Compound	Symmetry	Case	Functional	IP [eV]
GdGa3C3	P63/mmc	(0001) surface, from the bulk band edges	ML-HSE06 hybrid DFT	2.28
Sr2ZrTiO6	I4mm	(100) surface, from the bulk band edges	ML-HSE06 hybrid DFT	6.90
In2GeS	I-42d	(110) surface, from the bulk band edges	ML-r2SCAN meta-GGA	5.08
orthorhombic NiTi(PO4)2(101) surface	Pnnm	from the bulk band edges	ML-r2SCAN+U	8.30
orthorhombic CsCdAuGe2(010) surface	Cmme	from the bulk band edges	ML-HSE06 hybrid DFT	1.98
tetragonal Li2ZnSiTe4(102) surface	I-42m	from the bulk band edges	ML-HSE06 hybrid DFT	5.84
orthorhombic Si2Se(110) surface	Ama2	from the bulk band edges	ML-r2SCAN+rVV10	4.91
triclinic Nb2Sb4O11(01-1) surface	P-1	from the bulk band edges	ML-HSE06 hybrid DFT	6.72
InF3	Cmcm	(110) surface, from the bulk band edges	ML-r2SCAN meta-GGA	10.67
orthorhombic Be2ZnTe2Se(310) surface	Cmc21	from the bulk band edges	ML-HSE06 hybrid DFT	5.83
triclinic Ba6YAlIn2O12(001) surface	P-1	from the bulk band edges	ML-HSE06 hybrid DFT	5.10
CdMn2Br6	P-31m	(0001) surface, from the bulk band edges	ML-HSE06 hybrid DFT	7.39
monoclinic LiEuB3S6(010) surface	Cc	from the bulk band edges	ML-HSE06 hybrid DFT	5.47
monoclinic La2O5(001) surface	P21/c	from the bulk band edges	ML-HSE06 hybrid DFT	6.36
trigonal Cs2IrF6(0001) surface	P-3m1	from the bulk band edges	ML-HSE06 hybrid DFT	6.50
monoclinic KVOCl4(100) surface	C2	from the bulk band edges	ML-HSE06 hybrid DFT	8.38